Crystal	Functional	n-SBH [eV]
polar orthorhombic hafnia-type HfO2(110) with a Co(0001) overlayer	ML-r2SCAN+rVV10 with HSE06 band edges	2.76
α-silicon nitride-type Si3N4(10−10) with a Fe(110) overlayer	ML-r2SCAN+rVV10 with HSE06 band edges	3.71
quartz-type GeO2(0001) with an Al3Sc(111) overlayer	ML-r2SCAN+rVV10 with HSE06 band edges	0.39
NaTaO3(001) with a NiAl(110) overlayer	ML-r2SCAN+rVV10 with HSE06 band edges	0.09
NaTaO3(001) with a Ga(010) overlayer	ML-r2SCAN+rVV10 with HSE06 band edges	0.03
MgGa2O4(001) with an Ir(001) overlayer	ML-r2SCAN+rVV10 with HSE06 band edges	1.98
MgF2(101) with a Zr(0001) overlayer	ML-r2SCAN+rVV10 with HSE06 band edges	2.49
Re(0001) on HfO2(110) (polar orthorhombic hafnia structure)	ML-r2SCAN+rVV10 with HSE06 band edges	2.58
Y2SiO5(−111) with a Bi(0001) overlayer	ML-r2SCAN+rVV10 with HSE06 band edges	3.33
CuPd(110) on Y2SiO5(−111) (X2 oxyorthosilicate structure)	ML-r2SCAN+rVV10 with HSE06 band edges	3.42
Nb(110) on YPO4(100) (zircon structure)	ML-r2SCAN+rVV10 with HSE06 band edges	3.07
rutile-type GeO2(100) with a Ta(110) overlayer	ML-r2SCAN+rVV10 with HSE06 band edges	0.15
LaScO3(010) with a Ni(001) overlayer	ML-r2SCAN+rVV10 with HSE06 band edges	3.09
CuAu(101) on HfO2(110) (polar orthorhombic hafnia structure)	ML-r2SCAN+rVV10 with HSE06 band edges	3.05
CoAl(110) on HfGeO4(112) (scheelite structure)	ML-r2SCAN+rVV10 with HSE06 band edges	2.51
polar orthorhombic hafnia-type ZrO2(210) with a Cu(001) overlayer	ML-r2SCAN+rVV10 with HSE06 band edges	1.95